## Al6As4O15 [P-1], absolute temperature 300 K
ML-DFT (r2SCAN) results
lattice thermal conductivity κ_pure of isotopically pure material: 13.8 W/(m·K)